rhombohedral Sr2KO2F (R-3m, #166)
functional: ML-DFT (r2SCAN)
elastic constant C12: 45 GPa

triclinic Ag4Rh3Mn2 (P1, #1)
functional: ML-DFT (r2SCAN)
interband ε_2 at 1 eV: 43.0